Predictions of a model fitted to DFT for materials that may not exist (not simulated directly).

ML-HSE06+SOC gives the Hg0.3125Mg0.6875Se0.125Te0.875/MgTe interface, (110) orientation, at the in-plane lattice constant of CdTe a predicted first layer's gap of 1.46 eV.